Estimates from a network trained on simulations (not calculations).

| Crystal | Functional | Remark | Electron barrier [eV] |
|---|---|---|---|
| 1L-Bi2Te3 in contact with ZrTe2 | ML-r2SCAN+rVV10 with HSE06 band edges | this method failed a lab check | -0.1 |
| monolayer BiOI on In(001) | ML-r2SCAN+rVV10 with HSE06 band edges | this method failed a lab check | -0.4 |
| 1L-ZrNCl in contact with TaS2 | ML-r2SCAN+rVV10 with HSE06 band edges | this method failed a lab check | 1.5 |
| 1L-SnSe2 in contact with TiSe2 | ML-r2SCAN+rVV10 with HSE06 band edges | this method failed a lab check | 0.4 |
| 1L-PtSe2 in contact with Cd(10-10) | ML-r2SCAN+rVV10 with HSE06 band edges | this method failed a lab check | 0.7 |
| 1L-InSe in contact with PdTe2 | ML-r2SCAN+rVV10 with HSE06 band edges | this method failed a lab check | 0.7 |
| 1L-α-In2Se3 (octahedral In down) in contact with Os(0001) | ML-r2SCAN+rVV10 with HSE06 band edges | this method failed a lab check | -0.2 |
| 1L-WSi2N4 in contact with Pb(100) | ML-r2SCAN+rVV10 with HSE06 band edges | this method failed a lab check | 0.8 |
| 1L-PdS2 in contact with Ir(111) | ML-r2SCAN+rVV10 with HSE06 band edges | this method failed a lab check | 0.7 |
| 1L-PdS2 in contact with RhTe2 | ML-r2SCAN+rVV10 with HSE06 band edges | this method failed a lab check | 1.0 |
| monolayer ZrS3 on Re(0001) | ML-r2SCAN+rVV10 with HSE06 band edges | this method failed a lab check | 0.1 |
| monolayer WSSe (Se side down) on Ta(110) | ML-r2SCAN+rVV10 with HSE06 band edges | this method failed a lab check | 0.9 |